# Values estimated by a neural network for materials that may not exist (not first-principles results)

ML-GW (G0W0@HSE06) gives monoclinic manganese vanadium oxide Mn$_2$VO$_4$ [#8] an estimated band-gap energy of 1.57 eV.
ML-HSE gives monoclinic francium sodium americium chloride Fr$_2$NaAmCl$_6$ [#10] an estimated band-gap energy of 3.02 eV.
ML-HSE predicts that rhombohedral cesium thallium tin sulfide CsTl$_3$Sn$_4$S$_6$ [#146] has an estimated band-gap energy of 1.79 eV.
ML-HSE gives triclinic Y$_2$GaTePS$_6$ [#2] an estimated band-gap energy of 2.14 eV.
ML-HSE predicts that rhombohedral HfH$_2$F$_2$ [#166] has an estimated band-gap energy of 3.25 eV.
ML-HSE predicts that monoclinic Tl$_3$Bi$_3$Sb$_2$P$_4$S$_{18}$ [#4] has an estimated band-gap energy of 2.60 eV.
ML-HSE predicts that cubic PtSbP [#198] has an estimated band-gap energy of 0.77 eV.
ML-HSE gives triclinic Rb$_4$NaLiPa$_2$Se$_8$ [#2] an estimated band-gap energy of 2.35 eV.
ML-HSE predicts that RbAl(SeO4)2 [P-3] has an estimated band-gap energy of 5.84 eV.
ML-HSE06+D3 predicts that trigonal HgB$_2$C$_8$N$_8$ [#164] has an estimated band-gap energy of 7.06 eV.
ML-HSE predicts that trigonal PrNiTeO$_6$ [#163] (remark: 4f levels left out) has an estimated band-gap energy of 2.36 eV.
ML-HSE predicts that monoclinic RbPtIBr$_2$Cl$_4$ [#15] has an estimated band-gap energy of 2.19 eV.
ML-HSE gives monoclinic K$_7$NaMn$_4$Pb$_4$O$_{24}$ [#15] an estimated band-gap energy of 1.61 eV.
ML-HSE gives tetragonal germanium phosphide [#123] an estimated band-gap energy of 0.00 eV.
ML-HSE predicts that triclinic C$_{13}$H$_{10}$IBi$_3$O [#2] has an estimated band-gap energy of 2.70 eV.
ML-HSE gives monoclinic barium iodate [#9] an estimated band-gap energy of 4.98 eV.